Estimated by a model fitted to DFT

According to ML-HSE06, an extra, interstitial N atom next to an O atom at an interstitial site in α-quartz SiO2 (remark: shallow levels aren't counted) has a transition level above valence band (-1/-3) of 6.21 eV.
According to ML-estimated HSE06, a complex of Al substituting for Hf and a Fe_i interstitial in hafnon (HfSiO4) (remark: shallow levels aren't counted) has a transition level for +1/0 relative to the VBM of 3.46 eV.
According to estimated HSE06, a complex of sulfur in place of one oxygen atom and a sodium interstitial in baddeleyite-type HfO2 (remark: shallow levels aren't counted) has a ε(+7/+5) above the valence band maximum of 0.75 eV.
According to ML-estimated HSE06, a nearest-neighbor pair of a Nb_Zr substitution and a Nb_Zr substitution in monoclinic ZrO2 (remark: shallow levels aren't counted) has a +1/0 level, VBM-referenced of 3.78 eV.
According to estimated HSE06, Cu on Mo's site next to Re on Mo's site in molybdenite (MoS2) (space group P63/mmc) (remark: shallow levels aren't counted) has a ε(-1/-2) referenced to the valence band edge of 0.96 eV.
At the ML-predicted HSE06 level, the Ba_Zn substitutional defect as a nearest neighbour of one Nb atom in place of a host Zn atom in zinc-blende ZnSe (remark: shallow levels aren't counted) shows a ε(+1/0) above the valence band maximum of 1.97 eV.
According to ML-HSE06, Si occupying one Al site as a nearest neighbour of one Li atom in place of a host Al atom in theta-Al2O3 (remark: shallow levels aren't counted) has a +1/0 charge-state transition energy above the VBM of 0.65 eV.
According to surrogate HSE06 hybrid DFT, an Ag-for-Ge substitution next to vanadium in an interstitial position in tetragonal GeO2 (remark: shallow levels aren't counted) has a (1+/0) CTL above the VBM of 1.57 eV.
According to surrogate HSE06, the Ti_Zn substitutional defect directly beside the Co interstitial in wurtzite ZnO (space group P63mc) (remark: shallow levels aren't counted) has a ε(+3/+2) above the valence band maximum of 1.69 eV.
At the ML-estimated HSE06 level, a complex of the Li-on-In substitution and Zr substituting for Ga at nearest-neighbour separation in crystalline InGaZnO4, with Ga and Zn ordered in rows (remark: shallow levels aren't counted) shows a 0/-1 level relative to the VBM of 0.76 eV.
According to estimated HSE, interstitial Cr next to interstitial vanadium (V, which isn't a vacancy) in wurtzite GaN (space group P63mc) (remark: shallow levels aren't counted) has a transition level above valence band (+4/+3) of 0.68 eV.
At the ML-estimated HSE06 level, the Al_Ge-Cd_Si complex in zinc-blende SiGe (an ordered alloy) (remark: shallow levels aren't counted) shows an energy of the 0/-1 transition above the valence band top of 0.13 eV.
At the ML-estimated HSE06 level, Si on Ti's site next to a vacancy of O in rutile TiO2 (remark: shallow levels aren't counted) shows a E(+2/+1) − E_VBM of 3.29 eV.
According to ML-HSE06, the Nb-on-Ga substitution with Ca occupying one In site as its nearest neighbour in CuAu-I ordered InGaAs2 (space group P-4m2) (an ordered alloy) (remark: shallow levels aren't counted) has a (+1/-1) level measured from the valence band maximum of 0.59 eV.
At the ML-predicted HSE06 level, a vacant nitrogen site beside substitutional yttrium on the silicon sublattice in orthorhombic Si2N2O (remark: shallow levels aren't counted) shows a transition level above valence band (-1/-2) of 4.84 eV.
At the ML-estimated HSE06 level, the 1NN complex of a single Cl atom replacing N with a vacancy on the B sublattice in bulk hexagonal BN (remark: shallow levels aren't counted) shows a transition level for -1/-2 relative to the VBM of 5.42 eV.